Machine-learning estimates, not calculations

{"compound": "polar orthorhombic HfO2", "system": "vacancy on the Hf sublattice and an extra N atom between lattice sites on neighbouring sites", "method": "ML-predicted HSE06", "association energy for v_Hf(-4) + N_i(+1) → v_Hf–N_i(-3) [eV]": 2.59}